Q: What does ML-DFT-r2SCAN give for a neutral Se monovacancy in Ti<sub>4</sub>Co<sub>2</sub>Pd<sub>5</sub>Se<sub>9</sub> in P-3m1 (Se-rich)?
A: The defect formation energy is 2.66 eV.

Task: estimate the ML-r2SCAN+rVV10 result for Cu2CdSi2P4 in I-4.
Answer: hole mass 0.48 m_e

Q: What does ML-r2SCAN+rVV10 give for Ir(001) on Sc2O3(110) (bixbyite structure) (remark: this method failed a lab check)?
A: The work of separation is 1.77 J/m².

Task: estimate the ML-DFT-r2SCAN result for the (30-31) facet of La<sub>2</sub>Pd<sub>3</sub>Al in P6<sub>3</sub>/mmc.
Answer: surface energy 1.09 J/m²

Task: estimate the ML-r2SCAN+D3 result for amorphous Ga–Ge–As–Se (16 at.% Ga, 12 at.% Ge, 27 at.% As and 45 at.% Se) (remark: a learned potential made the glass).
Answer: formation energy -0.23 eV/atom

Q: What does ML-r2SCAN+rVV10 with HSE06 band edges give for the monoclinic Cu<sub>2</sub>SiS<sub>3</sub>(010)/cubic AlP(100) heterointerface?
A: The valence offset (film less substrate) is 0.59 eV.

Task: estimate the ML-r2SCAN+U result for NiIn2TiO6 in R3.
Answer: hole mass 5.5 m_e

Q: What does ML-r2SCAN+rVV10 give for P-4m2 HgCdTe2(001) [zincblende (100)] on Fm-3m Cs2TeBr6(100) (remark: this method failed a lab check)?
A: The work of separation is 0.16 J/m².

Task: estimate the ML-DFT-r2SCAN result for Ra<sub>6</sub>Pt<sub>2</sub>O in C2/m.
Answer: shear modulus 6.1 GPa

Task: estimate the ML-DFT-HSE06 result for Zr at the Y position in YVO<sub>4</sub> (yttrium orthovanadate) in I4<sub>1</sub>/a (remark: further charges may be stable).
Answer: transition level above valence band (+1/0) 3.24 eV

Task: estimate the ML-r2SCAN, quasi-harmonic to first order result for NaHf<sub>5</sub>S<sub>8</sub> in Pm-3n.
Answer: mean linear thermal expansion at 300 K by r2SCAN 10.1 10⁻⁶/K

Task: estimate the ML-r2SCAN+rVV10 result for amorphous Y-Si-Al-O-N (cation ratio Y:Si:Al = 36:35:29, N/(N+O) = 0.15) (remark: a learned potential made the glass).
Answer: formation energy -3.07 eV/atom